Estimated by a model fitted to DFT

* Fm-3m YP(100) on P63/mmc Ru(0001): ML-estimated r2SCAN+rVV10 work of separation 2.65 J/m2
* Nd (0001)/YPtSb (110) junction: ML-estimated r2SCAN+rVV10 (remark: this method failed a lab check: work of separation) work of separation 2.09 J/m2